Predictions of a model fitted to DFT for known or invented materials.

[ML-r2SCAN+rVV10] cubic Co4Si3 (I-43d, cubic): estimated band gap = 0.00 eV
[ML-r2SCAN] LaTiAs2 (R-3m): estimated band gap = 0.00 eV
[ML-r2SCAN] triclinic PtSb32O47 (P1, triclinic): estimated band gap = 1.50 eV
[ML-r2SCAN] monoclinic Ba8SiAu2 (C2/m, monoclinic): estimated band gap = 0.00 eV
[ML-r2SCAN+U] tetragonal Ga3CrO6 (I-4m2, tetragonal): estimated band gap = 2.69 eV
[ML-r2SCAN] orthorhombic Nb5Zr2N8 (Immm, orthorhombic): estimated band gap = 0.00 eV
[ML-r2SCAN+rVV10] orthorhombic Rb2HgMg2Te4 (Ima2, orthorhombic): estimated band gap = 1.83 eV
[ML-r2SCAN+U] triclinic CrV(PO4)2 (P1, triclinic): estimated band gap = 1.12 eV
[ML-r2SCAN] Cu2AgAu6 (P21): estimated band gap = 0.00 eV
[ML-r2SCAN+rVV10] orthorhombic Ca14Co2Sn2Au21 (Immm, orthorhombic): estimated band gap = 0.00 eV
[ML-r2SCAN] hexagonal TaOCl3 (P6_3/m, hexagonal): estimated band gap = 3.58 eV
[ML-r2SCAN] tetragonal Mg8Sb5O16 (P4/m, tetragonal): estimated band gap = 0.17 eV